Machine-learning estimates, not calculations

| Formula | Method | Remark | Work of separation [J m-2] |
|---|---|---|---|
| cubic NiAl (110)/trigonal Co₂AlSi₂ (0001) | ML-predicted r²SCAN+rVV10 | - | 2.7 |
| tetragonal Ta₂B (101)/orthorhombic Si₂N₂O (010) | ML-predicted r²SCAN+rVV10 | this method failed a lab check: work of separation | 3.1 |